Learned estimates of DFT results for known or invented materials (not calculations).

## orthorhombic VBi3O7 [C222_1]
ML-r2SCAN results
CBM effective mass: 1.3 mₑ